ML-HSE06 hybrid DFT gives Ba4Zr4MoW3N16 (P21, no. 4) an estimated bandgap energy of 2.83 eV.
ML-HSE06 hybrid DFT predicts that SrNi2Pd2F10 (P-42c) has an estimated bandgap energy of 3.45 eV.